Estimates, from a fitted model

Columns: ML-estimated compression modulus [GPa]; ML-estimated highest phonon frequency ω_max [meV]; ML-estimated formation enthalpy [eV/atom]; ML-estimated Debye characteristic temperature [K]
Co$_{0.28}$Ga$_{0.72}$ = 120 38 -0.28 400
LaY12Fe4 (Im-3) = 46.4 23 -0.06 220
O$_{3}$TbZr = 161 80 -3.73 450
NiH$_{2}$Mo$_{0.1}$S$_{0.9}$O$_{5}$ = 58 360 -1.38 460
Ba$_{3}$Ho$_{2}$O$_{16}$Ti$_{5}$ = 130 100 -3.52 460
BiGeO$_{3}$ = 70 100 -1.54 300
CrAg0.99Li0.01Se2 = 58 34 -0.53 170
TiPbO4 = 178 95 -2.09 430
Ce$_{9}$K$_{6}$Sb$_{14}$ = 38.1 22 -1.02 180
H$_{3}$O$_{12}$Rb$_{2}$V$_{3}$Zn$_{2}$ = 37.1 230 -2.03 320
Pt$_{3}$SiY = 166 45 -1.07 260
Fe$_{3}$O$_{14}$Si$_{3}$V$_{2}$ = 123 130 -2.47 560
AlCrF$_{5}$H$_{4}$O$_{2}$ = 52 280 -2.34 480
Mg$_{0.96}$Mn$_{0.04}$O$_{2}$H$_{2}$ (P$\bar{3}$m1) = 41.5 490 -1.89 570
CrO$_{14}$S$_{4}$Sr$_{3}$ = 53 150 -2.29 370
CuSn$_{2}$ = 72 21 -0.05 230